Surrogate-model predictions

| formula | symmetry | system | theory | remark | trap depth E_c − E_t (+1/0) [eV] |
|---|---|---|---|---|---|
| 4H-SiC | P63mc | Be on Si's site next to Mg on C's site | ML-predicted HSE06 | shallow levels aren't counted | 2.41 |